{"formula": "ScGa2N3", "sg": "Pmn2_1", "case": "carbon replacing nitrogen (CN)", "xc": "ML-r2SCAN with HSE06 band edges", "remark": "further charges may be stable", "(+1/0) charge transition level above the VBM [eV]": 0.5}